Approximate values from a learned model for known or invented materials.

Q: What does ML-r²SCAN+rVV10 give for a P6_3/mcm Y5Si3(10-10)/R-3m BaSiF6(11-20) stack (remark: this method failed a lab check)?
A: The W_sep is 0.68 J m⁻².

Task: estimate the ML-r²SCAN+rVV10 result for a P-3m1 MgCl2(0001)/P2_12_12_1 ZnO2H2(101) stack (remark: this method failed a lab check).
Answer: W_sep 0.24 J m⁻²

Task: estimate the ML-r²SCAN+rVV10 result for a P4/mbm Nb3Si2(100)/Fm-3m PtSn2(111) stack (remark: this method failed a lab check).
Answer: W_sep 2.44 J m⁻²

Task: estimate the ML-r²SCAN+rVV10 result for a P6/mmm NbAu2(11-20)/Fm-3m KF(100) stack (remark: this method failed a lab check).
Answer: W_sep 0.68 J m⁻²

Task: estimate the ML-r²SCAN+rVV10 result for Cmcm InPO4(010) on C2/c LaNbO4(110), fit 3 (remark: this method failed a lab check).
Answer: W_sep 0.73 J m⁻²

Q: What does ML-r²SCAN+rVV10 give for F-43m SiC(110) on Fm-3m PaAs(100) (remark: this method failed a lab check)?
A: The W_sep is 2.54 J m⁻².

Task: estimate the ML-r²SCAN+rVV10 result for a Fm-3m TiC(100)/I23 Bi12SiO20(110) stack (remark: this method failed a lab check).
Answer: W_sep 0.90 J m⁻²

Task: estimate the ML-r²SCAN+rVV10 result for a Fm-3m Al(110)/C2/c NdNbO4(010) stack (remark: this method failed a lab check).
Answer: W_sep 0.83 J m⁻²

Q: What does ML-r²SCAN+rVV10 give for a Pm-3m KMgF3(110)/F-43m CdS(110) stack (remark: this method failed a lab check)?
A: The W_sep is 0.73 J m⁻².

Q: What does ML-r²SCAN+rVV10 give for a Fm-3m CoO(100)/Pbam PbZrO3(001) stack (remark: this method failed a lab check)?
A: The W_sep is 2.18 J m⁻².

Q: What does ML-r²SCAN+rVV10 give for I4/mmm Ca4P2O(001) on F-43m CdTe(100) (remark: this method failed a lab check)?
A: The W_sep is 0.81 J m⁻².

Q: What does ML-r²SCAN+rVV10 give for a P6/mmm LaCu2(10-10)/Fm-3m LaP(100) stack, fit 2 (remark: this method failed a lab check)?
A: The W_sep is 1.89 J m⁻².